{"compound": "β-(AlxGa1−x)2O3 (x = 0.25)/β-AlInxGa1−xO3 (x = 0.5) heterostructure (substrate: β-Al1.5Ga0.5O3(010))", "method": "an ML model of a dielectric-dependent hybrid + SOC", "remark": "this method failed a lab check", "hole barrier from the first layer into the second [eV]": 0.03}
{"compound": "Ca0.5Pb0.5Zr0.5Sn0.5O3/BaSnO3 on Ca0.5Pb0.5Zr0.5Sn0.5O3(001)", "method": "an ML model of a dielectric-dependent hybrid + SOC", "remark": "this method failed a lab check", "hole barrier from the first layer into the second [eV]": 1.49}
{"compound": "β-Al0.25In0.25Ga1.5O3/β-(AlxGa1−x)2O3 (x = 0.625) heterostructure (substrate: β-Ga2O3(−201))", "method": "an ML model of a dielectric-dependent hybrid + SOC", "remark": "this method failed a lab check", "hole barrier from the first layer into the second [eV]": 0.40}
{"compound": "NaxAg1−xTaO3 (x = 0.5)/BiScO3 heterostructure (substrate: CaTiO3(001))", "method": "an ML model of a dielectric-dependent hybrid + SOC", "remark": "this method failed a lab check", "hole barrier from the first layer into the second [eV]": -0.40}
{"compound": "β-AlxIn1−xGaO3 (x = 0.5)/β-(AlxGa1−x)2O3 (x = 0.25) heterostructure (substrate: β-Al0.25Ga1.75O3(001))", "method": "an ML model of a dielectric-dependent hybrid + SOC", "remark": "this method failed a lab check", "hole barrier from the first layer into the second [eV]": 0.23}
{"compound": "SrHfO3/PbZrxSn1−xO3 (x = 0.75) heterostructure (substrate: BaSn0.5Ti0.5O3(001))", "method": "an ML model of a dielectric-dependent hybrid + SOC", "remark": "this method failed a lab check", "hole barrier from the first layer into the second [eV]": -1.12}
{"compound": "NaSbO3/CaTiO3 heterostructure (substrate: SrTiO3(001))", "method": "an ML model of a dielectric-dependent hybrid + SOC", "remark": "this method failed a lab check", "hole barrier from the first layer into the second [eV]": -0.93}
{"compound": "BaxPb1−xZrO3 (x = 0.5)/SrZrO3 heterostructure (substrate: Ba0.5Pb0.5Hf0.75Ge0.25O3(001))", "method": "an ML model of a dielectric-dependent hybrid + SOC", "remark": "this method failed a lab check", "hole barrier from the first layer into the second [eV]": 0.99}
{"compound": "β-(AlxGa1−x)2O3 (x = 0.75)/β-AlxIn1−xGaO3 (x = 0.75) heterostructure (substrate: β-In0.25Ga1.75O3(−201))", "method": "an ML model of a dielectric-dependent hybrid + SOC", "remark": "this method failed a lab check", "hole barrier from the first layer into the second [eV]": -0.34}
{"compound": "Ba0.5Sr0.5Hf0.5Ti0.5O3/YInO3 heterostructure (substrate: BaTiO3(001))", "method": "an ML model of a dielectric-dependent hybrid + SOC", "remark": "this method failed a lab check", "hole barrier from the first layer into the second [eV]": -0.24}
{"compound": "β-Al1.5Ga0.5O3/β-AlGaO3 on β-Ga2O3(010)", "method": "an ML model of a dielectric-dependent hybrid + SOC", "remark": "this method failed a lab check", "hole barrier from the first layer into the second [eV]": -0.12}
{"compound": "SrZrO3/PbSnxTi1−xO3 (x = 0.5) heterostructure (substrate: Ba0.5Pb0.5TiO3(001))", "method": "an ML model of a dielectric-dependent hybrid + SOC", "remark": "this method failed a lab check", "hole barrier from the first layer into the second [eV]": -1.25}
{"compound": "β-Al1.5Ga0.5O3/β-Al1.25Ga0.75O3 on β-Al1.5In0.5O3(001)", "method": "an ML model of a dielectric-dependent hybrid + SOC", "remark": "this method failed a lab check", "hole barrier from the first layer into the second [eV]": -0.09}
{"compound": "K0.5Ag0.5Ta0.5Nb0.5O3/KNbxSb1−xO3 (x = 0.5) heterostructure (substrate: KTa0.25Sb0.75O3(001))", "method": "an ML model of a dielectric-dependent hybrid + SOC", "remark": "this method failed a lab check", "hole barrier from the first layer into the second [eV]": 0.67}
{"compound": "BaxPb1−xSnO3 (x = 0.5)/YInO3 heterostructure (substrate: LuGaO3(001))", "method": "an ML model of a dielectric-dependent hybrid + SOC", "remark": "this method failed a lab check", "hole barrier from the first layer into the second [eV]": -0.02}
{"compound": "KTaxSb1−xO3 (x = 0.25)/SrSnxTi1−xO3 (x = 0.5) heterostructure (substrate: SrTiO3(001))", "method": "an ML model of a dielectric-dependent hybrid + SOC", "remark": "this method failed a lab check", "hole barrier from the first layer into the second [eV]": -0.43}